# Values estimated by a neural network for possibly hypothetical materials

At the ML-r2SCAN level, Y4ScZn [P4/mmm] shows a 66 component of the elastic stiffness tensor in Voigt notation of 24.7 GPa. At the ML-r2SCAN level, orthorhombic K2NaPO4 [Cmc2_1, no. 36] shows a highest piezoelectric d constant for shear deformation of 6.8 pC/N.